Values estimated by a neural network.

| compound | space group | system | method | remark | result |
|---|---|---|---|---|---|
| U₃RaK₄P₆O₂₄ | P1̄ | - | ML-HSE06 | - | estimated bandgap energy 3.0 eV |
| Sc2Hf3Fe2 | C2/m | - | ML-r2SCAN | - | Drude plasma frequency 2.2 eV |
| Mn₄Ge₄F₁₉ | C2/c | - | ML-r2SCAN+U and HSE06 | - | static relative permittivity 11 |
| Sc2RuRh | P4/mmm | - | ML-r2SCAN | - | Drude plasma frequency 6.0 eV |
| Sn₂Al₄O₉ | P321 | - | ML-r2SCAN | - | heat of formation -2.7 eV atom⁻¹ |
| Al₁₆Ga₁₆As₃₁P | Fmm2 | neutral arsenic vacancy defect, As-rich growth conditions | ML-r2SCAN | - | E_f 3.8 eV |
| LaGd7Ga8S24 | C2/c | (100) surface | ML-r2SCAN | - | γ_surf 0.6 J/m^2 |
| BiLaO₂Se | P4/mmm | selenium vacancy defect | ML-HSE06 | further charges may be stable | charge-state transition level (+/0) referenced to the VBM 1.3 eV |
| InMn4Ga11 | P2/m | - | ML-r2SCAN | - | shear modulus G 44 GPa |
| non-crystalline Mg₃₁.₅Sr₁₈.₅O₅₀ | - | - | ML-r2SCAN | a learned potential made the glass | total dielectric constant (electronic + ionic) 12 |
| CuLiB | P6₃/mmc | - | ML-r2SCAN | - | intrinsic resistivity at 300 K 11 μΩ-cm |
| Ge₂BAs(101) surface | I4̄2d | from the bulk band edges | ML-HSE06 | - | ionization potential (IP) 4.7 eV |